Wherever a method is named below, the value is a machine-learned estimate of what it would give, not a calculation or measurement. Some random noise has been added.

For interstitial sulfur trapped by a single B2V defect in silicon, ML-HSE gives the interstitial binding energy (relative to the existing neutral cluster and a distant neutral interstitial, positive if bound) as 5.7 eV.
Estimated binding energy of the complex (neutral pair from neutral constituents, energy cost of separating the pair) for the Nb-Mn pair (Nb_i–Mn_i) in α-quartz GeO2 (ML-HSE): 1.7 eV.
Next is the HfSi/SiGe(110) heterointerface hosting a single cobalt interstitial (remark: an idealized interface), where ML-r²SCAN puts the interfacial segregation energy at -2.8 eV.
Here the total binding energy for a vacant site bordered by one Ge and three B in substitutional positions in diamond cubic silicon (No. 227) (remark: all defects neutral) is given by ML-HSE as about 2.4 eV.
Question: For a W-on-Ge substitution complexed with a C interstitial in zinc-blende Si$_{0.5}$Ge$_{0.5}$ (an ordered alloy), what is the binding energy (> 0 is attractive) for neutral pair from neutral constituents in ML-HSE? Answer: about 2.8 eV.
In this work, the total complex binding energy (summed formation energies of the neutral constituents minus that of the neutral cluster) for a dopant-vacancy complex of composition Ga3AsV in diamond-cubic germanium (Fd3̄m, no. 227) at the ML-HSE level is 3.0 eV.
Next is a pair made of Br on the O site and P on the Hf site in monoclinic HfO2, where ML-HSE puts the binding energy of the complex for neutral defects (isolated defects minus complex) at 1.6 eV.
The table lists the ML-HSE binding energy (positive if they attract) (between neutral defects) for Cl on O's site next to interstitial W in HfSiO4 (I41/amd) as -0.4 eV.
For La on Si's site next to interstitial Cu in diamond cubic Si (Fd-3m), the ML-HSE association energy (positive means attraction) for neutral defects is 2.3 eV.
According to ML-HSE, the association energy for neutral pair from neutral constituents (energy released on pairing) for a complex of niobium on a lattice site and copper in an interstitial position in diamond-cubic germanium equals 1.9 eV.
In the case of the vacancy–Mg complex (V_Mo–Mg_Mo) in 2H-MoS2 (No. 194), the binding energy (neutral defects, isolated defects minus complex) from ML-HSE is about 0.0 eV.
For tetragonal zirconia-type HfO2(101) coated with Al(111), with 8.9 chromium atoms per square nanometre at the boundary (remark: not checked against measurements), ML-r²SCAN gives the interfacial work of separation (both surfaces relaxed, impurity retained by the one that binds it more strongly) as 2.32 J/m².
Next is SnO2(101) covered first with hydrogen at a dose of 1.2e15 cm^-2 and then with Pd(001) (remark: not checked against measurements), where ML-r²SCAN puts the relaxed work of separation (cost per unit area of detaching the film, with the impurity on the more favourable face) at about 1.0 J/m².
The predicted total binding energy (energy released on assembling the neutral cluster from isolated neutral defects) for the vacancy-dopant cluster GeN3V in diamond cubic Si (Fd-3m), using ML-HSE, is 7.7 eV.
Question: For titanium at an interstitial site at the junction of amorphous Al2Hf2O7 and Si(001) (remark: an idealized interface; a learned potential made the glass), what is the segregation energy (negative when the best interface site is more stable than a site inside the semiconductor) in ML-r²SCAN? Answer: about -0.62 eV.
The entry for a single copper interstitial at the Rh/Si(111) interface (remark: an idealized interface) records the ML-r²SCAN bulk-to-interface segregation energy as about -1.4 eV.
In ML-HSE, the pair binding energy (neutral pair from neutral constituents, > 0 is attractive) associated with the complex formed by Si at the Se position and an interstitial Li atom in zinc selenide (ZnSe) is 2.2 eV.
